Learned estimates of DFT results for known or invented materials:

* Ta$_{2}$Y$_{13}$ (P-1, #2): ML-DFT-r2SCAN estimated energy band gap 0.00 eV
* Ag$_{3}$NiSc$_{4}$ (P4/mmm, #123): ML-DFT-r2SCAN estimated energy band gap 0.00 eV
* LaO$_{8}$Ta$_{4}$ (Cm, #8): ML-DFT-r2SCAN estimated energy band gap 0.00 eV
* AsCoLaP (P4/nmm, #129): ML-DFT-r2SCAN estimated energy band gap 0.00 eV
* GeHfO$_{6}$Sn (Pna2$_{1}$, #33): ML-DFT-r2SCAN estimated energy band gap 3.43 eV
* Hf$_{2}$NbPb (P4$_{2}$/mmc, #131): ML-DFT-r2SCAN estimated energy band gap 0.00 eV
* calcium zirconium oxide (R-3, #148): ML-DFT-r2SCAN estimated energy band gap 5.29 eV
* Br$_{4}$Ca (P-1, #2): ML-r2SCAN+rVV10 estimated energy band gap 2.07 eV
* Cd$_{2}$PdTe (P3, #143): ML-r2SCAN+rVV10 estimated energy band gap 0.00 eV
* Mo$_{4}$TiZr (F-43m, #216): ML-DFT-r2SCAN estimated energy band gap 0.00 eV
* Na3Y2ScSe6 (C2/m): ML-r2SCAN+rVV10 estimated energy band gap 2.05 eV
* Sr3Zr7MnNb7O33 (P-4): ML-r2SCAN+U estimated energy band gap 0.35 eV